Estimates, from a fitted model

Columns: ML-estimated highest phonon frequency [THz]; ML-estimated point of fusion [K]; ML-estimated enthalpy of formation [eV/atom]
KNiO | 20, 1200, -1.13
MgDyO3 | 19, 2100, -3.35
NbCu3O4 | 23, 1400, -1.50
Ti11Cu3O20 | 22, 1800, -2.89
Rb2SeF6 | 17, 720, -2.33
SrBr2O6 | 25, 780, -0.82
LiN6 | 69, 400, 0.29
Mn3Si2S6 (space group P-31c) | 18, 1300, -0.93
Ba2MnO4 | 19, 1800, -2.68
Ba2.32Sm1.68Bi3 | 4.1, 1700, -1.10
Y3GaAg3PS9 | 14, 1300, -1.27
RbH5C5 | 99, 510, -0.04
Ba5Zr2RuO11 | 20, 2100, -3.14
NiZnF4 | 17, 1300, -2.43
Zn3Si3B2N8 | 33, 1800, -1.03
Yb1.9Gd0.1O3 | 19, 2600, -3.77
PtC2 | 39, 1500, 0.34
Rb2La3PO8 | 28, 1900, -3.24
Rb2SiBr6 | 11, 740, -1.47
Sr2Fe0.88Ni0.12TeO6 | 23, 1800, -2.33
SrLi2W2O8 | 28, 1300, -2.56
CuRuF6 | 17, 740, -1.87
ScAsO4 | 27, 1700, -2.58
Ca2H8IrO8 | 95, 820, -1.52